Estimated by a model fitted to DFT

| formula | theory | remark | work of separation [J/m²] |
|---|---|---|---|
| HfTe5(010)/NiAs(10-11) | estimated r²SCAN+rVV10 | - | 0.7 |
| K(110) on K-ended KMgF3(001) (cubic perovskite structure) | estimated r²SCAN+rVV10 | this method failed a lab check: a work of adhesion's change between two substrates | 0.18 |
| BaWO4(001)/PrScO3(001) | estimated r²SCAN+rVV10 | - | 1.14 |
| Co2FeAl(111)/In(110) | estimated r²SCAN+rVV10 | - | 2.6 |
| P4/nmm ZrSiS(001) on P21/c HfO2(10-1) | estimated r²SCAN+rVV10 | this method failed a lab check: work of separation | 0.74 |
| HfGe2(010)/BaCu2S2(100) | estimated r²SCAN+rVV10 | this method failed a lab check: work of separation | 2.01 |
| HoTl(110)/DyCl3(021) | estimated r²SCAN+rVV10 | this method failed a lab check: work of separation | 1.14 |
| CoGa(110)/Sn(100) | estimated r²SCAN+rVV10 | - | 1.8 |